Estimates, from a fitted model

# ML-estimated energy gap [electronvolts]; ML-estimated fusion temperature [K]; ML-estimated thermal conductivity [W/mK]
In0.8Ga0.2Cu0.75Ag0.2Te2 (I-42d, #122): 0.98 1000 1.7
Cs2Mn0.97Co0.03S2: 2.83 1132 0.8
Nb2Rh2GaSb: 0.59 1678 7.9
La0.75Y2.25ReO8: 2.29 2000 2.4
NaGdTe2: 2.13 1515 1.4
SrHg2Br4: 2.99 639 0.37
BaMg0.2Hg0.8GeSe4: 2.29 1127 0.49
BaCa2P2: 2.16 1805 3.3